Surrogate-model predictions

Mg(0001) on W2B(101) (CuAl2 structure) | ML-estimated r2SCAN+rVV10 (remark: this method has passed no lab check, and failed one on pairs that react) | ideal work of separation 2.81 J m⁻²
CuZn(110) in contact with NbN(110) | ML-estimated r2SCAN+rVV10 (remark: this method has passed no lab check, and failed one on pairs that react) | ideal work of separation 2.7 J m⁻²
Pbcn Mo2C(010) on Fm-3m Ag(100) | ML-estimated r2SCAN+rVV10 | ideal work of separation 2.65 J m⁻²
I41/amd Sn(100) on Pbcn MgTe2O5(110) | ML-estimated r2SCAN+rVV10 (remark: this method failed a lab check: work of separation) | ideal work of separation 0.51 J m⁻²
P-6m2 NbN(10-10) on R-3m SrCN2(01-12) | ML-estimated r2SCAN+rVV10 (remark: this method failed a lab check: work of separation) | ideal work of separation 0.85 J m⁻²
hexagonal Ti2AlC(0001) on a cubic AgBr(111) substrate | ML-estimated r2SCAN+rVV10 (remark: this method failed a lab check: work of separation) | ideal work of separation 2.74 J m⁻²
monoclinic HfO2(10-1) on a tetragonal BaTiO3(100) substrate | ML-estimated r2SCAN+rVV10 | ideal work of separation 1.59 J m⁻²
tetragonal Ni3P(101) on a CrSi2-type TaGe2(10-10) substrate | ML-estimated r2SCAN+rVV10 | ideal work of separation 3.26 J m⁻²
I4/mmm Mn2Au(110) on Fddd TiSi2(001) | ML-estimated r2SCAN+rVV10 | ideal work of separation 3.36 J m⁻²
hexagonal YGa2(11-20) on an orthorhombic ZrGeTe4(010) substrate | ML-estimated r2SCAN+rVV10 (remark: this method failed a lab check: work of separation) | ideal work of separation 0.73 J m⁻²
orthorhombic Nb3B4(101) on a hexagonal CdSe(10-10) substrate | ML-estimated r2SCAN+rVV10 (remark: this method failed a lab check: work of separation) | ideal work of separation 1.78 J m⁻²
Pm-3m ZrIr3(100) on Pnma PdGe(101) | ML-estimated r2SCAN+rVV10 | ideal work of separation 3.99 J m⁻²
V(110) in contact with LiYF4(101) | ML-estimated r2SCAN+rVV10 (remark: this method failed a lab check: a work of adhesion's change between two substrates) | ideal work of separation 0.76 J m⁻²
hexagonal WS2(0001) on an orthorhombic La2TiO5(100) substrate | ML-estimated r2SCAN+rVV10 | ideal work of separation 0.44 J m⁻²
tetragonal NbRu(101) on a trigonal SnS2(0001) substrate | ML-estimated r2SCAN+rVV10 (remark: this method failed a lab check: work of separation) | ideal work of separation 3.26 J m⁻²
Fm-3m YH2(111) on R-3m SrNiF6(10-10) | ML-estimated r2SCAN+rVV10 (remark: this method failed a lab check: work of separation) | ideal work of separation 5.58 J m⁻²
rhombohedral KLaO2(0001) on a cubic SrF2(111) substrate | ML-estimated r2SCAN+rVV10 | ideal work of separation 0.16 J m⁻²
Fd-3m Bi2Ir2O7(110) on R-3m RbHoO2(10-14) | ML-estimated r2SCAN+rVV10 (remark: this method failed a lab check: work of separation) | ideal work of separation 1.39 J m⁻²
I4/mmm WSi2(001) on P63/mmc AuSn(10-10) | ML-estimated r2SCAN+rVV10 | ideal work of separation 1.86 J m⁻²
anti-ThCr2Si2-type Gd2BiO2(001) on an orthorhombic PtGe(011) substrate | ML-estimated r2SCAN+rVV10 | ideal work of separation 2.25 J m⁻²
Fm-3m TiC(100) on Cmcm ZrSi(111) | ML-estimated r2SCAN+rVV10 | ideal work of separation 2.04 J m⁻²
face-centered cubic Pt(110) on a cubic Rb2O(110) substrate | ML-estimated r2SCAN+rVV10 (remark: this method failed a lab check: work of separation) | ideal work of separation 1.65 J m⁻²
cubic LaMg2(111) on a trigonal MgO2H2(0001) substrate | ML-estimated r2SCAN+rVV10 (remark: this method failed a lab check: work of separation) | ideal work of separation 0.64 J m⁻²
NiAl(110) on Ta2O5(100) (B-type pentoxide structure) | ML-estimated r2SCAN+rVV10 (remark: this method failed a lab check: a work of adhesion's change between two substrates) | ideal work of separation 0.84 J m⁻²